Neural-network predictions for real and hypothetical materials (not first-principles results).

Task: estimate the ML-DFT-r2SCAN result for Ca3Ga2Al7 (Cmmm).
Answer: least unscreened plasma energy over polarisations 2.84 eV